Rough figures, taken from calculations and perturbed at random

The Mg–Mg complex (Mg_Si–Mg_Si) in β-Si3N4 was studied in approximate HSE06, where its association energy (Fermi energy at mid-gap, positive means attraction) equals -2.39 eV. Within approximate HSE06, the Y–Y complex (Y_Ti–Y_Ti) in anatase TiO2 (remark: the host may rearrange around Y_Ti–Y_Ti(+2); the host may rearrange around Y_Ti(+1)) is found to have an association energy (Y_Ti^+1 + Y_Ti^+1 -> (Y_Ti-Y_Ti)^+2, positive means attraction) of 0.05 eV. The C–Cd complex (C_P–Cd_In) in zincblende InP (F-43m) was studied in approximate HSE06 (remark: C_P–Cd_In can rearrange into a lower defect), where its association energy (neutral pair from neutral constituents, positive means attraction) equals 0.08 eV. The Sc–vacancy complex (Sc_Si–Vac_Si) in 4H-SiC was studied in approximate HSE06 (remark: Sc_Si–v_Si(0) can rearrange into a lower defect; the host may rearrange around Sc_Si–v_Si(0); Sc_Si–v_Si can rearrange into a lower defect; v_Si can rearrange into a lower defect), where its association energy (Sc_Si^0 + Vac_Si^0 -> (Sc_Si-Vac_Si)^0, positive means attraction) equals 1.24 eV. Si on C's site next to Sn on C's site in C (Fd-3m) was studied in approximate HSE06, where its association energy (neutral pair from neutral constituents, positive means attraction) equals -3.61 eV. Within approximate HSE06, the Cd–N complex (Cd_Ga–N_P) in zincblende GaP (F-43m) is found to have an association energy (Cd_Ga^-1 + N_P^0 -> (Cd_Ga-N_P)^-1, positive means attraction) of 0.49 eV. Within approximate HSE06, the C–Sr complex (C_O–Sr_Hf) in m-HfO2 (remark: C_O–Sr_Hf(+4) may not be converged; the host may rearrange around C_O(+6); C_O(+6) may not be converged) is found to have an association energy (C_O^+6 + Sr_Hf^-2 -> (C_O-Sr_Hf)^+4, positive means attraction) of 3.69 eV. Within approximate HSE06, the Sn–N complex (Sn_Si–N_i) in Si-I is found to have an association energy (Fermi energy at the conduction band edge, positive means attraction) of -0.09 eV. Within approximate HSE06, the Ga–vacancy complex (Ga_Hf–Vac_O) in monoclinic HfZrO4 (Pc) (an ordered alloy) is found to have an association energy (Ga_Hf^-1 + Vac_O^+2 -> (Ga_Hf-Vac_O)^+1, positive means attraction) of 1.2 eV. Within approximate HSE06, P on Si's site next to Si on Hf's site in HfSiO4 (I41/amd) is found to have an association energy (P_Si^+1 + Si_Hf^-1 -> (P_Si-Si_Hf)^0, positive means attraction) of 0.79 eV. The Zr–vacancy complex (Zr_Si–Vac_Si) in quartz (SiO2) (P3221) was studied in approximate HSE06 (remark: Zr_Si–v_Si can rearrange into a lower defect), where its association energy (Zr_Si^0 + Vac_Si^0 -> (Zr_Si-Vac_Si)^0, positive means attraction) equals 1.93 eV. The N–vacancy complex (N_O–Vac_Zn) in monoclinic InGaZnO4 (P2/m) (an ordered alloy) was studied in approximate HSE06 (remark: N_O–v_Zn(+3) can rearrange into a lower defect; the host may rearrange around N_O–v_Zn(+3); N_O–v_Zn can rearrange into a lower defect; N_O(+4) may not be converged), where its association energy (N_O^+4 + Vac_Zn^-1 -> (N_O-Vac_Zn)^+3, positive means attraction) equals 5.36 eV. Within approximate HSE06, the N–Zr complex (N_O–Zr_Ga) in monoclinic Ga2O3 is found to have an association energy (N_O^+1 + Zr_Ga^+1 -> (N_O-Zr_Ga)^+2, positive means attraction) of -0.65 eV. Al on Zn's site next to Cl on S's site in zinc-blende ZnS (F-43m) was studied in approximate HSE06 (remark: the host may rearrange around Al_Zn–Cl_S(0)), where its association energy (neutral pair from neutral constituents, positive means attraction) equals 0.79 eV. Within approximate HSE06, the F–O complex (F_O–O_i) in hexagonal La2O3 (remark: the host may rearrange around F_O–O_i(+1)) is found to have an association energy (F_O^+1 + O_i^0 -> (F_O-O_i)^+1, positive means attraction) of 0.23 eV. Within approximate HSE06, Ca on Al's site next to Zr on Al's site in wurtzite AlN (P63mc) is found to have an association energy (Fermi energy at mid-gap, positive means attraction) of 0.38 eV. The Na–vacancy complex (Na_Mg–Vac_O) in B1 MgO was studied in approximate HSE06, where its association energy (Na_Mg^-1 + Vac_O^+1 -> (Na_Mg-Vac_O)^0, positive means attraction) equals 1.08 eV. The Al–Mn complex (Al_Ga–Mn_Ga) in wurtzite GaN was studied in approximate HSE06, where its association energy (neutral pair from neutral constituents, positive means attraction) equals 0.32 eV. Within approximate HSE06, the vacancy–H complex (Vac_Ge–H_i) in alpha-quartz GeO2 (P3121) (remark: v_Ge–H_i(-3) may not be converged; v_Ge–H_i can rearrange into a lower defect; v_Ge(-4) may not be converged; v_Ge can rearrange into a lower defect) is found to have an association energy (Vac_Ge^-4 + H_i^+1 -> (Vac_Ge-H_i)^-3, positive means attraction) of 4.27 eV. The C–Ca complex (C_O–Ca_Zr) in monoclinic ZrO2 (P21/c) was studied in approximate HSE06 (remark: the host may rearrange around C_O–Ca_Zr(+1)), where its association energy (C_O^+3 + Ca_Zr^-2 -> (C_O-Ca_Zr)^+1, positive means attraction) equals 1.83 eV. Within approximate HSE06, the C–Zr complex (C_O–Zr_Al) in α-Al2O3 (R-3c) (remark: C_O–Zr_Al(+7) has rearranged away from the named sites; C_O–Zr_Al(+7) may not be converged; the host may rearrange around C_O–Zr_Al(+7); C_O(+6) may not be converged) is found to have an association energy (C_O^+6 + Zr_Al^+1 -> (C_O-Zr_Al)^+7, positive means attraction) of -2.74 eV. Mg on Cu's site next to Na on Cu's site in Cu2O (Pn-3m) was studied in approximate HSE06 (remark: the host may rearrange around Mg_Cu–Na_Cu(-1); the host may rearrange around Mg_Cu(-1)), where its association energy (Mg_Cu^-1 + Na_Cu^0 -> (Mg_Cu-Na_Cu)^-1, positive means attraction) equals 0.7 eV. The Si–F complex (Si_Ge–F_i) in diamond-cubic Ge (Fd-3m) was studied in approximate HSE06, where its association energy (Fermi energy at the valence band edge, positive means attraction) equals 0.54 eV. The Ca–Ca complex (Ca_Y–Ca_Y) in cubic Y2O3 was studied in approximate HSE06, where its association energy (Fermi energy at the conduction band edge, positive means attraction) equals -0.19 eV. Within approximate HSE06, the Zn–H complex (Zn_Ga–H_i) in CuAu-type InGaAs2 (an ordered alloy) is found to have an association energy (Fermi energy at the conduction band edge, positive means attraction) of 0.53 eV. Nb on W's site next to a vacancy of W in 2H-WS2 (P63/mmc) was studied in approximate HSE06 (remark: Nb_W–v_W(-3) may not be converged), where its association energy (Nb_W^-1 + Vac_W^-2 -> (Nb_W-Vac_W)^-3, positive means attraction) equals -0.47 eV. Within approximate HSE06, Si on Sc's site next to a vacancy of O in cubic Sc2O3 (Ia-3) is found to have an association energy (neutral pair from neutral constituents, positive means attraction) of 0.57 eV.